| Crystal | Symmetry | Case | Functional | Remark | Result |
|---|---|---|---|---|---|
| RbGaAl₂Cl₈ | R3̄ | - | ML-r²SCAN+rVV10, without spin-orbit coupling, averaged at 300 K, over all directions | - | avg. mh* 5.6 mₑ |
| (101̄) Mo₃N₂ surface | C2/m | - | ML-LDA | - | E_vac − EF 4.28 eV |
| ScZr₄Ru₅ | P4/mmm | - | ML-r²SCAN, quasi-harmonic to first order | - | mean linear thermal expansion coefficient at 300 K from r2SCAN 6.8 ppm/°C |
| MgHgGeSeS₂ | P31c | H interstitial defect | ML-r²SCAN+rVV10 with HSE06 band edges | further charges may be stable | (+1/0) donor level above the valence band 1.02 eV |
| CuGaOS | P2₁/c | Fe interstitial defect | an ML model of the study of a defect (r²SCAN, against HSE06's band edges) | further charges may be stable | defect formation enthalpy at mid-gap EF under the growth conditions most favourable to the defect 2.93 eV |
| Sr2HfTe2O2 | I4/mmm | - | ML-r²SCAN+rVV10 | without LO-TO splitting | highest optical phonon frequency at Γ 499 1/cm |
| C₃₆F₃₄N₄O₄ | P1̄ | - | ML-r²SCAN+rVV10 | - | E_f -0.91 eV/atom |
| non-crystalline Si-La-Ti-O-N (cation ratio Si:La:Ti = 49:42:9, N/(N+O) = 0.38) | - | - | ML-r2SCAN | a learned potential made the glass | formation energy per atom (ΔEf) -2.56 eV/atom |